Predictions of a model fitted to DFT for real and hypothetical materials (not first-principles results)

Calculations on KU(BO3)2 (P-31m) with ML-PBEsol+U yield a static relative permittivity of 9.
With ML-r2SCAN+U, with HSE06's ε∞, we obtain for iron protactinium oxide (FePaO4) (I41md) a static relative permittivity of 31.
With ML-DFT-r2SCAN, we obtain for magnesium chromium nickel oxide (MgCr2NiO8) (Pbcn) a static relative permittivity of 8.
With ML-r2SCAN+U and HSE06, we obtain for barium chromium magnesium oxide (Ba3CrMg2O9) (P1) a static relative permittivity of 19.
With ML-r2SCANh, we obtain for strontium lanthanum silver fluoride (Sr2LaAgF8) (I4/mmm) a static relative permittivity of 8.
With ML-DFT-r2SCAN, we obtain for CdK2O7P2 (C2/c) a static relative permittivity of 8.
Calculations on YIrO3 (R3m) with ML-r2SCAN+U and HSE06 yield a static relative permittivity of 13.
Calculations on Ba3In2Sb4 (Pnma) with ML-HSEsol yield a static relative permittivity of 20.
Calculations on KPPtS4 (I4/mcm) with ML-r2SCAN and r2SCAN+rVV10 yield a static relative permittivity of 6.1.
With ML-DFT-HSE06, we obtain for BBa2C3N3O5 (R3) a static relative permittivity of 8.
Calculations on titanium zinc tin sulfide (Ti2Zn10Sn3S20) (I-4) with ML-DFT-r2SCAN yield a static relative permittivity of 10.
With ML-r2SCAN+U and HSE06, we obtain for Rb2AgCrF6 (Fm-3m) a static relative permittivity of 7.
Calculations on lithium silver niobium sulfide (Li2AgNbS4) (P-1) with ML-DFT-r2SCAN yield a static relative permittivity of 9.
With ML-DFT-HSE06, we obtain for Ca3LaAl3O9 (R3) a static relative permittivity of 17.
Calculations on C5H3BrO2 (P21/c) with ML-r2SCAN and r2SCAN+rVV10 yield a static relative permittivity of 4.4.
Calculations on Br2Ca3Te2 (I213) with ML-r2SCAN and r2SCAN+rVV10 yield a static relative permittivity of 10.